Approximate values from a learned model for possibly hypothetical materials:

Calculations on Ti5SiSb3 (Pnma, No. 62) with ML-r²SCAN+rVV10 yield a real part of the dielectric function at 633 nm of 1.8. With ML-DFT (r2SCAN), we obtain for Lu6Al2C (P4/mmm, No. 123) a real part of the dielectric function at 633 nm of 1.9. Calculations on nickel triphosphide (Pmmn, No. 59) with ML-DFT (r2SCAN) yield a real part of the dielectric function at 633 nm of 10.2. Calculations on Ta2V4SnGe2Ru3 (R-3m, No. 166) with ML-DFT (r2SCAN) yield a real part of the dielectric function at 633 nm of 12.7. Calculations on U2RuGa8 (R32, No. 155) with ML-DFT (r2SCAN) yield a real part of the dielectric function at 633 nm of 4.3. With ML-DFT (r2SCAN), we obtain for Mg5SiPt (P4/mmm, No. 123) a real part of the dielectric function at 633 nm of -0.4. With ML-DFT (r2SCAN), we obtain for Ca8Mg7Sc4Zn (R3m, No. 160) a real part of the dielectric function at 633 nm of -8.0. Calculations on Ta2In3Ga2 (C2/m, No. 12) with ML-DFT (r2SCAN) yield a real part of the dielectric function at 633 nm of 8.0. With ML-DFT (r2SCAN), we obtain for MgCoGe (P4/nmm, No. 129) a real part of the dielectric function at 633 nm of -0.8. With ML-DFT (r2SCAN), we obtain for BaCu2Ga3 (Cmcm, No. 63) a real part of the dielectric function at 633 nm of -0.2. Calculations on MgScCoNiIr (I-4m2, No. 119) with ML-DFT (r2SCAN) yield a real part of the dielectric function at 633 nm of -5.6. Calculations on ScGa2 (P63/mmc) with ML-DFT (r2SCAN) yield a real part of the dielectric function at 633 nm of 6.2. Calculations on Mg2Ni3Ir (R-3m, No. 166) with ML-DFT (r2SCAN) yield a real part of the dielectric function at 633 nm of -10.2. With ML-DFT (r2SCAN), we obtain for SrMgSn (P-62m, No. 189) a real part of the dielectric function at 633 nm of 11.1. With ML-DFT (r2SCAN), we obtain for MgAu6Zn8 (R-3, No. 148) a real part of the dielectric function at 633 nm of -6.8. Calculations on Ba4CaY3O12 (Im-3m, No. 229) with ML-DFT (r2SCAN) yield a real part of the dielectric function at 633 nm of 1.9. Calculations on Cu5AlSi2 (Pbam, No. 55) with ML-DFT (r2SCAN) yield a real part of the dielectric function at 633 nm of -16.8. With ML-DFT (r2SCAN), we obtain for IrNi2Zn4 (P42/mnm) a real part of the dielectric function at 633 nm of -6.9. With ML-DFT (r2SCAN), we obtain for Li6Th3Mg8Ga4 (Cmm2, No. 35) a real part of the dielectric function at 633 nm of -11.2. Calculations on PdAg2Sn8 (Cm) with ML-DFT (r2SCAN) yield a real part of the dielectric function at 633 nm of -22.1. Calculations on BaAg2Sb2 (Cmcm, No. 63) with ML-r²SCAN+rVV10 yield a real part of the dielectric function at 633 nm of 1.3. With ML-DFT (r2SCAN), we obtain for LaMg8Ag4 (I4/mmm, No. 139) a real part of the dielectric function at 633 nm of -12.1. With ML-DFT (r2SCAN), we obtain for Ba2Al4Ga3Ge (P-4m2) a real part of the dielectric function at 633 nm of 4.5. With ML-DFT (r2SCAN), we obtain for YPt7Ga2 (I4/mmm, No. 139) a real part of the dielectric function at 633 nm of 4.6. With ML-r²SCAN+rVV10, we obtain for Y4BeCo3Te11 (P21, No. 4) a real part of the dielectric function at 633 nm of 9.5. With ML-DFT (r2SCAN), we obtain for Y6IrP2 (P-62m, No. 189) a real part of the dielectric function at 633 nm of -0.5. Calculations on Cu3Mn2Os (P4/mmm) with ML-DFT (r2SCAN) yield a real part of the dielectric function at 633 nm of -3.0. Calculations on Y2Pr3PdGe4 (P-4m2, No. 115) with ML-DFT (r2SCAN) yield a real part of the dielectric function at 633 nm of 3.4. With ML-DFT (r2SCAN), we obtain for Cu24MgAl7S32 (Cm, No. 8) a real part of the dielectric function at 633 nm of 1.3. Calculations on YMgF3 (Cmcm, No. 63) with ML-DFT (r2SCAN) yield a real part of the dielectric function at 633 nm of 0.1. With ML-DFT (r2SCAN), we obtain for La4PtAg2 (C2/m) a real part of the dielectric function at 633 nm of -8.5. With ML-DFT (r2SCAN), we obtain for Pt9In2Bi (P4/mmm, No. 123) a real part of the dielectric function at 633 nm of 4.5.